{"formula": "C36H38N4O2", "sg": "C2", "xc": "ML-r²SCAN+rVV10", "predicted band gap [eV]": 2.68}
{"formula": "bismuth aluminum oxide (Bi3Al5O12)", "sg": "Ia-3d", "case": "substitutional Fe on the Al site, in the growth regime where the defect forms most readily", "xc": "ML-r²SCAN with HSE06 band edges", "remark": "further charges may be stable", "formation energy with Fermi level in mid gap [eV]": 0.23}